Estimates for ideal, clean interfaces

| Crystal | Theory | Remark | Work per unit area to separate the interface into two free surfaces [J/m^2] |
|---|---|---|---|
| tetragonal InGaSb2(001) [zincblende (100)]/orthorhombic CaCl2(100) interface | estimated r²SCAN+rVV10 | - | 0.23 |
| P63/mmc Tm(0001) on P-3m1 BaMg2Sb2(0001) | estimated r²SCAN+rVV10 | this method failed a lab check: work of separation | 1.51 |
| CsCl-type TiRe(111)/fcc Cu(110) interface | estimated r²SCAN+rVV10 | - | 4.09 |
| orthorhombic perovskite YScO3(100)/sulvanite-type Cu3VSe4(110) interface | estimated r²SCAN+rVV10 | - | 1.02 |
| cubic ScPt(110)/hexagonal CaIn2P2(10-10) interface | estimated r²SCAN+rVV10 | this method failed a lab check: work of separation | 0.97 |
| Fm-3m Ir(110) on P21/c Ba2TiO4(10-1) | estimated r²SCAN+rVV10 | this method failed a lab check: work of separation | 1.62 |
| tetragonal Zr2Si(001)/full-Heusler Co2FeAl(110) interface | estimated r²SCAN+rVV10 | - | 3.86 |
| cubic BaSnO3(110)/orthorhombic GdAlO3(100) interface | estimated r²SCAN+rVV10 | - | 2.06 |